ML-r2SCAN+rVV10 predicts that Ni(111) on Si-ended W5Si3(110) (W5Si3 structure) (remark: this method failed a lab check) has a work of separation W_sep of 4.00 J/m².

ML-r2SCAN+rVV10 gives CuZn(110) on RuO2(110) (rutile structure) (remark: this method failed a lab check) a work of separation W_sep of 1.99 J/m².

ML-r2SCAN+rVV10 predicts that the ZrN(110) (rock salt type)/CoAl(110) interface (remark: this method failed a lab check) has a work of separation W_sep of 3.16 J/m².

ML-r2SCAN+rVV10 gives the ReO3(110) (rhenium trioxide type)/Be(0001) interface (remark: this method failed a lab check) a work of separation W_sep of 1.80 J/m².

ML-r2SCAN+rVV10 gives the Ta-terminated Ta2AlC(0001) (211 MAX type)/Cu(111) interface (remark: this method failed a lab check) a work of separation W_sep of 4.43 J/m².

ML-r2SCAN+rVV10 predicts that the Mo-terminated Mo3Si(001) (A15 type)/Pd(001) interface (remark: this method failed a lab check) has a work of separation W_sep of 4.51 J/m².

ML-r2SCAN+rVV10 predicts that the B-terminated VB2(0001) (aluminium diboride type)/Co(0001) interface (remark: this method failed a lab check) has a work of separation W_sep of 4.49 J/m².

ML-r2SCAN+rVV10 gives the Si-terminated CoSi(111) (FeSi type)/Cr(110) interface (remark: this method failed a lab check) a work of separation W_sep of 4.11 J/m².